Neural-network predictions for materials that may not exist (not calculations):

Within ML-r2SCAN+rVV10 with HSE06 band edges, tetragonal SrO2(001) contacted by δ-TaNi3(001) (remark: this method failed a lab check) is found to have an electron barrier of 3.4 eV.

Within ML-r²SCAN, InAlAs2(001) covered by ZrNi is found to have an interface energy of -0.1 J/m².

Within ML-r²SCAN, a triclinic InFe2Mo3P9O36(1 -1 1) slab (space group P1, #1) is found to have an ionization potential of 7.8 eV.

Within ML-r2SCAN+rVV10 with HSE06 band edges, rhombohedral BaTiO3(11-20)/monoclinic TiS3(10-1) is found to have a valence offset (film less substrate) of -2.1 eV.

Within ML-r2SCAN+rVV10 with HSE06 band edges, monoclinic Ta2O5(110)/orthorhombic CaZrO3(001) is found to have a valence offset (film less substrate) of 0.0 eV.

monoclinic Cs2Rb2B10O17 (space group C2/c, #15) was studied in ML-r2SCAN+rVV10, quasi-harmonic to first order, where its mean linear thermal expansion at 300 K by r2SCAN equals 13 10⁻⁶/K.

rhombohedral CuPb15Zr16O48 (space group R3, #146) was studied in ML-r2SCANh, where its estimated band gap equals 1.8 eV.

Within ML-r²SCAN, amorphous Si52Ta48 oxide (remark: a learned potential made the glass) is found to have a static dielectric constant of 9.

amorphous Si40Sc35In16Al9 oxide was studied in ML-r2SCAN+rVV10 (remark: a learned potential made the glass), where its formation energy equals -3.1 eV/atom.

a-Ge0.6Zr0.4O2 on top of 4H-SiC was studied in ML-r2SCAN with hybrid band edges (remark: a learned potential made the glass; this method failed a lab check), where its electron barrier equals 0.5 eV.

a film of Sc(0001) on LaScO3(010) was studied in ML-r2SCAN+rVV10 (remark: this method failed a lab check), where its work of separation equals 2.5 J/m².

A vacant oxygen site (Vac_O) in orthorhombic Ag2MoO4 (space group Pnnm, #58) was studied in ML-DD-RSH-CAM (remark: further charges may be stable), where its transition level above valence band (0/-1) equals 3.0 eV.

Within ML-RPBE, an orthorhombic La4P3Se(0 1 0) slab (space group Cmmm, #65) is found to have an adsorption energy of N by RPBE of 0.3 eV.

Within ML-r2SCAN with HSE06's shift, amorphous Si–Al–Sr–O (23.6 at.% Si, 7.3 at.% Al, 5.5 at.% Sr and 63.6 at.% O) (remark: a learned potential made the glass; this method failed a lab check) is found to have an estimated Tauc gap of 6.7 eV.

an orthorhombic BaNi(0 1 0) slab (space group Cmcm, #63) was studied in an ML model of the study of adsorption in HSE06+D4 (starting from r2SCAN's structures), where its adsorption energy of H by HSE06+D4 equals -0.7 eV.

Within ML-HSE06, tetragonal Sr2O3AgSn4 (space group P-4m2, #115) is found to have an estimated band gap of 0.0 eV.

Y2Ni4GaGe3 (space group P4mm) was studied in ML-r²SCAN, where its shear modulus equals 51 GPa.

Within ML-r2SCAN+rVV10, monoclinic C20H13NO2 (space group P2_1, #4) is found to have an estimated band gap of 2.4 eV.

trigonal Cd3Ru2TiO9 (space group P-3m1, #164) was studied in ML-r²SCAN, where its estimated band gap equals 0.0 eV.

Li3Y2ScTe6 (space group C2/c) was studied in ML-r2SCAN+rVV10, where its shear modulus equals 24 GPa.

A neutral vacant nitrogen site (Vac_N) in hexagonal Ti5MoN6 (space group P6_3/mmc, #194) (N-rich regime) was studied in ML-r²SCAN, where its formation energy equals 1.6 eV.

Within ML-r2SCAN with HSE06 band edges, Sn on In's site in Sr2In2O5 (space group C2/m) (remark: further charges may be stable) is found to have a transition level above valence band (+1/0) of 3.0 eV.

monoclinic Np2O5 (space group C2/c, #15) was studied in ML-HSE06, where its estimated band gap equals 2.8 eV.

Within ML-r2SCAN+rVV10, 1L-GaS/Al(100) is found to have a unrelaxed work of separation of 0.3 J/m².